Neural-network predictions for materials that may not exist.

When BaMg2Sc6W4N16 [Pca21] is calculated with ML-r2SCAN meta-GGA, the formation energy is -1.3 eV/atom.

We ran ML-r2SCAN meta-GGA on Cs1 Hg2 N2 O6 [P4/m, No. 83] and found that its formation energy is -0.6 eV/atom.

We ran ML-r2SCAN meta-GGA on Au1 Ca1 Mo1 Zn2 [Imm2, No. 44] and found that its formation energy is -0.2 eV/atom.

We ran ML-r2SCAN meta-GGA on Ca1 O3 S3 Sr1 Zr2 [Pmc21, No. 26] and found that its formation energy is -2.9 eV/atom.